rhombohedral As4 Re3 Sb3 Sr6 (space group R3m) | ML-r2SCAN+D4 | estimated bandgap energy: 0.30 eV
Ti3Zn (space group Fm-3m) | ML-GGA-PBEsol | ρ(300 K): 80 μΩ·cm
orthorhombic As4 Be1 Cd2 Li2 Si1 (space group C222) | ML-r²SCAN | ion-clamped dielectric constant: 10.4
monoclinic C₁₈H₁₄Te (space group C2/c) | ML-r2SCAN+rVV10 | ΔH_f: 0.07 eV atom⁻¹
rhombohedral Ir3 Si1 Zr2 (space group R3̄m) | ML-r²SCAN | shear modulus μ: 116 GPa
monoclinic tin thiohypodiphosphate (Sn₂P₂S₆) (space group C2/m), Ge_P | ML-r2SCAN+rVV10 with HSE06 band edges (remark: further charges may be stable) | acceptor ionization energy (−1/0): 0.23 eV
rhombohedral As1 Ga1 Hg1 S1 (space group R3m) | ML-r²SCAN | isotope-pure κ_ph at room temperature, averaged over directions (BTE, r2SCAN): 2.79 W m-1 K-1
amorphous Ta33Se41Te26 | ML-r2SCAN with HSE06's shift (remark: a learned potential made the glass; this method failed a lab check) | estimated Tauc band gap: 1.66 eV